Estimated by a model fitted to DFT

InGaSb2(100) [zincblende (110)] deposited on wurtzite copper(I) iodide (10-10) by surrogate r²SCAN+rVV10 -> interfacial work of separation 0.23 J m⁻²